## Tm6K16Ga7 (Fm-3m)
ML-r2SCAN, quasi-harmonic to first order results
mean linear thermal expansion at 300 K by r2SCAN: 26.4 10⁻⁶/K

## K9Ti4 (P63/mmc)
ML-r²SCAN results
shear modulus: 4.03 GPa